Surrogate-model predictions

| Compound | Theory | Remark | Result |
|---|---|---|---|
| tetragonal HfH2 (112) on a fcc Pt (100) substrate | ML-r2SCAN+rVV10 | - | work per unit area to separate the interface into two free surfaces 4.37 J/m² |
| Fm-3m HfN(100) on I41md NbP(001) | ML-r2SCAN+rVV10 | - | work per unit area to separate the interface into two free surfaces 5.25 J/m² |
| rhombohedral PtTe (0001) on an orthorhombic Pt2Ge3 (001) substrate | ML-r2SCAN+rVV10 | - | work per unit area to separate the interface into two free surfaces 0.93 J/m² |
| C40 NbGe2 (10-11) on a tetragonal SnO2 (100) substrate | ML-r2SCAN+rVV10 | this method failed a lab check: work of separation | work per unit area to separate the interface into two free surfaces 1.68 J/m² |
| rock-salt NdS (100) on an orthorhombic Nb5B6 (010) substrate | ML-r2SCAN+rVV10 | - | work per unit area to separate the interface into two free surfaces 2.25 J/m² |
| P63/mmc V2AlC(0001) on I41/amd Sn(110) | ML-r2SCAN+rVV10 | - | work per unit area to separate the interface into two free surfaces 3.12 J/m² |
| quartz-type GeO2 (0001) covered by Cu (001) | ML-r2SCAN+rVV10 | this method failed a lab check: a work of adhesion's change between two substrates | reversible work per unit area to separate the interface into two free surfaces 0.53 J/m² |
| Fm-3m Al(111) on P-31m Li2ZrF6(20-21) | ML-r2SCAN+rVV10 | this method failed a lab check: work of separation | work per unit area to separate the interface into two free surfaces 0.19 J/m² |